A fitted model's guesses

Compound & Symmetry & System & Method & Remark & Result \\
\hline
In0.625Al0.375As0.8125Sb0.1875–AlxGa1−xSb (x = 0.3125) heterointerface on AlAs0.0625Sb0.9375(001) & - & - & ML-HSE06 + SOC & this method failed a lab check & Ev(In0.625Al0.375As0.8125Sb0.1875) - Ev(Al0.3125Ga0.6875Sb) -0.38 eV \\
Zr19Mn3Ga9Si21 & P63/mmc & - & ML-DFT-r2SCAN & - & predicted energy band gap 0.00 eV \\
WO3 & P4/ncc & (102) face, from the bulk band edges & ML-DFT-HSE06 & - & VBM depth below vacuum 9.67 eV \\
CuSc2B4O10 & P21/c & - & ML-r²SCANh & - & enthalpy of formation -2.84 eV per atom \\